Surrogate-model predictions

We ran ML-r2SCAN+rVV10 on Pbam Ti9Se2(010) on C2/m TaAs2(20-1) and found that its work per unit area to separate the interface into two free surfaces is 2.39 J m-2.